ordered Cd0.75Zn0.25S (I-42m) by ML-r²SCAN -> magnitude of the hydrostatic piezoelectric coefficient d_h 0.00 pC/N